Values estimated by a neural network (not first-principles results)

* Y5Si2S3 (C2/m), (001) surface: ML-r2SCAN specific surface energy 1.1 J m⁻²